Task: estimate the ML-r2SCAN+rVV10 result for the (121) surface of Th5OsTe4 (P4/m).
Answer: E$_{vac}$ − E$_F$ 3.2 eV

Task: estimate the ML-HSE06 + spin-orbit coupling result for a Si$_{0.96875}$Ge$_{0.03125}$/Si$_{0.78125}$Ge$_{0.21875}$ heterostructure grown on Si$_{0.25}$Ge$_{0.75}$(001) (remark: this method failed a lab check).
Answer: VBO (first layer − the second layer) -0.1 eV

Q: What does ML-HSE06 on a learned potential's paths give for S migration by the interstitial mechanism in Mg3BeS4 (I-42m) (path: the easiest)?
A: The migration energy is 0.5 eV.

Task: estimate the ML-r2SCAN+rVV10 result for the neutral $\mathrm{V_{P}}$ defect in LiCu$_2$P$_2$ (I4/mmm, tetragonal) (P-rich).
Answer: defect formation enthalpy ΔH$_f$ 1.4 eV

Q: What does ML-r2SCAN meta-GGA give for amorphous Mo78Al22 (remark: a learned potential made the glass; the modulus is about 15% above a fully relaxed glass's)?
A: The elastic modulus (E) is 173 GPa.

Q: What does ML-HSE06 hybrid DFT give for Zr$_4$V$_3$Zn$_2$Co$_3$ (I4/mmm, tetragonal)?
A: The estimated bandgap is 0.0 eV.

Q: What does ML-r2SCAN+rVV10 with HSE06 band edges give for the $\mathrm{Li_{Mg}}$ defect in Bi$_2$MgSe$_4$ (R$\bar{3}$m, rhombohedral) (remark: further charges may be stable)?
A: The (-1/0) acceptor level above the valence band is 0.0 eV.

Q: What does ML-r2SCAN meta-GGA give for W$_{71}$Nb$_{16}$Ta$_{13}$ glass (remark: a learned potential made the glass; the modulus is about 15% above a fully relaxed glass's)?
A: The elastic modulus (E) is 194 GPa.

Task: estimate the ML-r2SCAN+rVV10 with HSE06 band edges result for tetragonal Tb$_2$O$_2$Te(101) on a monoclinic CaAl$_4$O$_7$(100) substrate (remark: 4f levels left out).
Answer: VBO (film − the substrate) 3.4 eV

Task: estimate the ML-r2SCAN with HSE06 band edges result for TaNi2Ga on 6H-SiC(000-1) (remark: this method failed a lab check).
Answer: n-type barrier height 1.1 eV

Q: What does ML-r2SCAN meta-GGA give for Ag$_4$MnCu$_2$Ti (R$\bar{3}$m, rhombohedral)?
A: The intraband plasma frequency is 3.9 eV.

Task: estimate the ML-HSE06 hybrid DFT result for BiGeAsO$_6$ (C2, monoclinic).
Answer: high-frequency dielectric constant ε$_∞$ 4.3